Approximate values from a learned model (not calculations):

When a (001)-oriented Ba(PO3)2 surface (P-1, #2) is calculated with ML-r²SCAN+U+rVV10, the ionization energy is 7.42 eV.

We ran ML-r²SCAN+rVV10 on Gd3NbO7 (P1, #1) and found that its hole mass is 3.8 m0.

When a (100)-oriented KSbO3-type Bi3Ru3O11 surface is calculated with ML-RPBE, the RPBE ΔE_ads(*O) is 1.72 eV.

When VPd2 in contact with diamond(110) is calculated with ML-r²SCAN with HSE06 band edges (remark: this method failed a lab check), the Schottky barrier Φ_n is 4.16 eV.